# Values estimated by a neural network for possibly hypothetical materials (not first-principles results)

With ML-DFT (r2SCAN), we obtain for an amorphous SiO2/HfO2 gate stack with 75% C–25% In oxide dipole layer (remark: a learned potential made the glass; this method failed a lab check; the HfO2 is largely crystalline) a threshold shift of -0.44 V.
Calculations on amorphous SiO2/HfO2 with an oxide layer of 75% B and 25% Po with ML-DFT (r2SCAN) (remark: a learned potential made the glass; this method failed a lab check; the HfO2 is largely crystalline) yield a threshold shift of -0.76 V.
Calculations on an amorphous SiO2/HfO2 gate stack with 75% Ti–25% Ca oxide dipole layer with ML-DFT (r2SCAN) (remark: a learned potential made the glass; this method failed a lab check; the HfO2 is largely crystalline) yield a threshold shift of -0.27 V.
Calculations on an amorphous SiO2/HfO2 gate stack with 50% Ge–50% Nb oxide dipole layer with ML-DFT (r2SCAN) (remark: a learned potential made the glass; this method failed a lab check; the HfO2 is largely crystalline) yield a threshold shift of -0.15 V.
Calculations on an amorphous SiO2/HfO2 gate stack with 75% Tl–25% Al oxide dipole layer with ML-DFT (r2SCAN) (remark: a learned potential made the glass; this method failed a lab check; the HfO2 is largely crystalline) yield a threshold shift of -1.03 V.
With ML-DFT (r2SCAN), we obtain for the a-SiO2/gallium oxide/a-HfO2 heterostructure (remark: a learned potential made the glass; this method failed a lab check; the HfO2 is largely crystalline) a threshold shift of 0.13 V.
Calculations on (La,Lu)Ox-inserted amorphous SiO2/HfO2 at a cation dose of 3.6×10¹⁴ cm⁻² (50% La, 50% Lu) with ML-DFT (r2SCAN) (remark: a learned potential made the glass; this method failed a lab check; the HfO2 is largely crystalline) yield a threshold shift of -0.45 V.
Calculations on an amorphous SiO2/HfO2 gate stack with 75% Ag–25% Sc oxide dipole layer with ML-DFT (r2SCAN) (remark: a learned potential made the glass; this method failed a lab check; the HfO2 is largely crystalline) yield a threshold shift of -0.85 V.
Calculations on an amorphous SiO2/HfO2 gate stack with 75% Li–25% Sr oxide dipole layer with ML-DFT (r2SCAN) (remark: a learned potential made the glass; this method failed a lab check; the HfO2 is largely crystalline) yield a threshold shift of -0.96 V.
Calculations on an amorphous SiO2/HfO2 gate stack with 75% Na–25% Ga oxide dipole layer with ML-DFT (r2SCAN) (remark: a learned potential made the glass; this method failed a lab check; the HfO2 is largely crystalline) yield a threshold shift of -1.21 V.
With ML-DFT (r2SCAN), we obtain for an amorphous SiO2/HfO2 gate stack with 50% La–50% U oxide dipole layer (remark: a learned potential made the glass; this method failed a lab check; the HfO2 is largely crystalline) a threshold shift of -0.33 V.
Calculations on an amorphous SiO2/HfO2 gate stack with 50% Gd–50% W oxide dipole layer with ML-DFT (r2SCAN) (remark: a learned potential made the glass; this method failed a lab check; the HfO2 is largely crystalline) yield a threshold shift of -0.25 V.